Compound, Space group, Theory, gap to the next-higher conduction band [eV]
NaSnClF2, P21/m, ML-DFT (r2SCAN), 0.38
ZnC2H6, P21/c, ML-DFT (r2SCAN), 0.25
BaTiPbO5, Fm-3m, ML-r2SCAN+rVV10, 1.09
GaPaF6, Fm-3m, ML-DFT (r2SCAN), 0.02
FrRbSe2, Imm2, ML-r2SCAN+rVV10, 1.63
C10H16ClB2S4Sb, P-1, ML-r2SCAN+rVV10, 0.03
CsNaSnI6, P312, ML-r2SCAN+rVV10, 3.62
Ag2MgSnSe4, I-42m, ML-r2SCAN+rVV10, 2.13
Sr5Zn4Ge2O12, Imma, ML-DFT (r2SCAN), 1.19
C7H12AgBrTi2O7S, P-1, ML-r2SCAN+rVV10, 0.02
RbTbZrTeS3, P4/nmm, ML-r2SCAN+rVV10, 0.12
Ca2HfO4, P1, ML-DFT (r2SCAN), 0.34